Estimated by a model fitted to DFT

1. C2/m CoGe(110) on P63mc InN(0001)A: ML-r²SCAN+rVV10 (remark: this method failed a lab check: work of separation) work of separation 2.6 J/m²
2. Im-3m Cr (111)/Pm-3m LaZn (110): ML-r²SCAN+rVV10 work of separation 2.5 J/m²
3. P-6m2 TaN (10-10)/I4/mmm Ba4As2O (101): ML-r²SCAN+rVV10 (remark: this method failed a lab check: work of separation) work of separation 0.8 J/m²
4. CoAl (110)/Ti5Si3 (10−10) (Mn5Si3 type): ML-r²SCAN+rVV10 (remark: this method has passed no lab check, and failed one on pairs that react) work of separation 4.1 J/m²
5. Ibam Na3AgO2 (001)/P-3m1 Cs2PtC2 (10-10): ML-r²SCAN+rVV10 work of separation 0.5 J/m²
6. Fm-3m Pd(100) on F-43m CuCl(100): ML-r²SCAN+rVV10 (remark: this method failed a lab check: work of separation) work of separation 1.6 J/m²
7. P6_3/mmc Pt2B (0001)/P-6m2 ZrTe (10-11): ML-r²SCAN+rVV10 work of separation 3.2 J/m²
8. Immm Li2PdO2 (011)/I-42d CuBS2 (103): ML-r²SCAN+rVV10 work of separation 0.8 J/m²
9. Mg (0001)/Ta2O5 (110) (B-type pentoxide type): ML-r²SCAN+rVV10 (remark: this method failed a lab check: a work of adhesion's change between two substrates) work of separation 1.2 J/m²
10. Pnma Ir3Si4(100) on P4/nmm CaHBr(001): ML-r²SCAN+rVV10 (remark: this method failed a lab check: work of separation) work of separation 0.3 J/m²
11. Pm-3m LuMg(100) on I4/mmm In(101): ML-r²SCAN+rVV10 work of separation 2.3 J/m²
12. P-3m1 AgScSe2 (10-10)/I4_1/amd LuPO4 (100): ML-r²SCAN+rVV10 work of separation 0.5 J/m²
13. Fm-3m KBr(110) on F-43m AlAs(110): ML-r²SCAN+rVV10 work of separation 0.3 J/m²
14. Im-3 CoSb3(110) on F-43m ThNiSn(110): ML-r²SCAN+rVV10 work of separation 2.3 J/m²
15. P6_3/mmc V2AlC (0001)/P-3m1 Sb2Te (0001): ML-r²SCAN+rVV10 work of separation 2.1 J/m²
16. Pm-3m ZrRu (110)/I4/mmm Sr2TiO4 (001): ML-r²SCAN+rVV10 (remark: this method failed a lab check: work of separation) work of separation 1.3 J/m²
17. F-43m NiMnSb (110)/P6_3/mmc CaIn2P2 (10-10): ML-r²SCAN+rVV10 (remark: this method failed a lab check: work of separation) work of separation 1.1 J/m²
18. Pm-3m PrCd (111)/P6_3/mmc Zn (10-10): ML-r²SCAN+rVV10 work of separation 2 J/m²
19. Cmce Ga (111)/I4/mmm Dy2O2Te (101): ML-r²SCAN+rVV10 (remark: this method failed a lab check: work of separation) work of separation 1.1 J/m²
20. Pnma Sn2S3 (001)/Fm-3m MgO (100): ML-r²SCAN+rVV10 work of separation 0.4 J/m²
21. Pm-3m MgPd (111)/R-3c Fe2O3 (0001): ML-r²SCAN+rVV10 (remark: this method failed a lab check: work of separation) work of separation 2.9 J/m²